| Crystal | Symmetry | System | Functional | Remark | Result |
|---|---|---|---|---|---|
| Mg3Ga10Sb2Rh3 | R-3m | - | ML-r2SCAN+rVV10 | - | bulk elastic modulus 87 GPa |
| YScO3/K0.5Na0.5Ta0.25Nb0.75O3 heterojunction, (001) orientation, at the in-plane lattice constant of AgNbO3 | - | - | an ML model of a dielectric-dependent hybrid + spin-orbit coupling | this method failed a lab check | conduction-band offset (K0.5Na0.5Ta0.25Nb0.75O3 minus YScO3) -3.53 eV |
| CoGeOSe | Pca2_1, no. 29 | - | ML-r²SCAN | - | CBM effective mass 4.7 m_0 |
| (21-30)-oriented NaPO3TbH3 surface | P6_3, no. 173 | - | ML-r²SCAN | - | γ_surf 0.54 J/m² |
| Pb3Tc/a-HfSiO4 interface | - | - | ML-r²SCAN | a learned potential made the glass; this method failed a lab check | effective work function 4.23 eV |
| BaBe(AsO4)F | Cc, no. 9 | - | ML-r²SCAN | - | hole mass 8.0 m_0 |
| LaY2ScTe6 | P1, no. 1 | - | ML-r2SCAN+rVV10 | - | CBM effective mass 0.93 m_0 |
| Sr2F3I | P-3m1, no. 164 | at 300 K | ML-r²SCAN | - | κ_lat without phonon-isotope scattering 2.02 W m⁻¹ K⁻¹ |
| Ta in Al at 700 K | - | - | ML-r²SCAN | - | GB segregation free energy -0.31 eV |
| Si (111)–WB2 interface | - | - | ML-r2SCAN with HSE06 band edges | this method failed a lab check | ΦBn 0.59 eV |
| C28H40P2 | P-1 | - | ML-r2SCAN+rVV10 | - | hole mass 7.0 m_0 |
| ZrScO3 | Pnma, no. 62 | - | ML-HSE06, on the structure from r2SCAN+U | - | ε_inf 5.84 |
| TaAg5Te24Pb10 | P1, no. 1 | - | ML-r²SCAN | - | bulk elastic modulus 22.0 GPa |
| tetragonal Y2BiO2 (001) on an orthorhombic YAlO3 (001) substrate, coincidence cell 2 | - | - | ML-r2SCAN+rVV10 with HSE06 band edges | this method failed a lab check | ΦBn 2.93 eV |
| Li3Be6Ga2BO12 | Pnma | - | ML-r²SCAN | - | optical dielectric constant calculated with r2SCAN 2.98 |
| Y7Ta3O18 | P-1 | - | ML-r²SCAN | - | αV/3 at room temperature 7.2 ppm/°C |
| Ti/Ta-doped SiO2 glass (8 cation % Ti and 6 cation % Ta) | - | - | ML-r2SCAN+rVV10 | a learned potential made the glass | mass density 2.60 g/cm^3 |
| Al-Hf-B-O glass (cation ratio Al:Hf:B = 58:28:14) | - | - | ML-r2SCAN+rVV10 | a learned potential made the glass | ΔE_form -3.29 eV atom⁻¹ |
| TiO2 (101) [P4_2/mnm] with an orthorhombic GdAlO3 (100) overlayer, coincidence cell 3 | - | - | ML-r2SCAN+rVV10 | this method failed a lab check | interfacial work of separation 2.28 J/m² |
| cobalt diphosphide | P2_1/c, no. 14 | - | ML-r²SCAN | - | isotropic average of the lattice thermal conductivity tensor at room temperature without isotopic disorder (phonon Boltzmann equation, r2SCAN meta-GGA) 55 W m⁻¹ K⁻¹ |
| Na4BiSc3S8 | R-3m | - | ML-r²SCAN | - | αV/3 at room temperature 17.3 ppm/°C |
| Cs2NaCa2AsBr10 | P6_3/m, no. 176 | - | ML-r2SCAN+rVV10 | - | CBM effective mass 2.32 m_0 |
| Pt5In2 | Ibam | Pt migration by the interstitial mechanism, path: the easiest | ML-r2SCAN on a learned potential's paths | - | barrier height for migration 0.77 eV |
| Fr2ZnSnBi2P2 | P-1 | - | ML-r²SCAN | - | CBM effective mass 0.35 m_0 |